Machine-learning estimates, not calculations

- 4H-carborundum (P6₃mc), migration of the W interstitial, q = +1: ML-DFT (r2SCAN) migration barrier 2.44 eV